# Values estimated by a neural network for possibly hypothetical materials

We ran ML-DFT-r2SCAN on tetragonal GaVO₄ in I4̄, No. 82 and found that its effective mass of a hole (m*h) is 6.5 m0.
We ran ML-HSE06 with spin-orbit coupling where it matters, averaged at 300 K, over all directions on In3Si2Te3Se4 in R3m and found that its HSE06 mean hole effective mass mh* is 0.98 m0.
When LaBi3O6 in I-42m is calculated with ML-r2SCAN+rVV10, the effective mass of a hole (m*h) is 2.20 m0.
We ran ML-DFT-r2SCAN on orthorhombic LiEr₂(SO₄)₂F₃ in Pbcn, No. 60 and found that its effective mass of a hole (m*h) is 11.6 m0.
When monoclinic Zn₄As₂S in C2, No. 5 is calculated with ML-HSE06 with spin-orbit coupling where it matters, averaged at 300 K, over all directions, the HSE06 mean hole effective mass mh* is 0.39 m0.
We ran ML-r2SCAN+rVV10 on Mn2TiS6 in C2/m and found that its effective mass of a hole (m*h) is 0.68 m0.
We ran ML-r2SCAN+rVV10 on Cs3TaSb8 in C2 and found that its effective mass of a hole (m*h) is 1.57 m0.
When La2TlSbPdF9 in I4/mmm is calculated with ML-r2SCAN+rVV10, the effective mass of a hole (m*h) is 2.16 m0.
When tetragonal Fr₂K₂OI₂ in I4/mmm, No. 139 is calculated with ML-r2SCAN+rVV10, the effective mass of a hole (m*h) is 2.10 m0.
We ran ML-r2SCAN+rVV10 on triclinic C₁₅H₁₆Cl₂Cu₂Pd in P1, No. 1 and found that its effective mass of a hole (m*h) is 10.4 m0.
We ran ML-r2SCAN+U on monoclinic SnAs₂O₇ in P2₁, No. 4 and found that its effective mass of a hole (m*h) is 8.7 m0.
We ran ML-DFT-r2SCAN on SrCr(VO4)2 in C2/m and found that its effective mass of a hole (m*h) is 4.7 m0.
We ran ML-DFT-r2SCAN on orthorhombic Sr₃TaF₁₁ in Pmmn, No. 59 and found that its effective mass of a hole (m*h) is 9.2 m0.
We ran ML-DFT-r2SCAN on Na2Ti3O7 in P21/m and found that its effective mass of a hole (m*h) is 7.7 m0.
We ran ML-DFT-r2SCAN on trigonal Cs₂NaMnH₆ in P3̄m1, No. 164 and found that its effective mass of a hole (m*h) is 18.1 m0.
We ran ML-r2SCAN+rVV10 on orthorhombic YSbI₄ in Ccce, No. 68 and found that its effective mass of a hole (m*h) is 0.94 m0.
When monoclinic K₅YbMo₄O₁₆ in P2/c, No. 13 is calculated with ML-DFT-r2SCAN, the effective mass of a hole (m*h) is 29.7 m0.
When triclinic KLaCdBr₆ in P1̄, No. 2 is calculated with ML-r2SCAN+rVV10, the effective mass of a hole (m*h) is 5.5 m0.
We ran ML-DFT-r2SCAN on rhombohedral La₁₁Mn₃N₁₈ in R3̄, No. 148 and found that its effective mass of a hole (m*h) is 4.5 m0.
When BaLaBiO4 in Imma is calculated with ML-DFT-r2SCAN, the effective mass of a hole (m*h) is 1.42 m0.
We ran ML-r2SCAN+rVV10 on C24H16Cd2N14O6 in P-1 and found that its effective mass of a hole (m*h) is 10.2 m0.
We ran ML-r2SCAN+U on monoclinic CaVMoO₆ in Cc, No. 9 and found that its effective mass of a hole (m*h) is 12.0 m0.
We ran ML-DFT-r2SCAN on monoclinic La₁₂Te₉Se₃N₄ in C2/m, No. 12 and found that its effective mass of a hole (m*h) is 1.02 m0.
When cubic Ag₄MgBr₆ in Pm3̄m, No. 221 is calculated with ML-r2SCAN+rVV10, the effective mass of a hole (m*h) is 0.88 m0.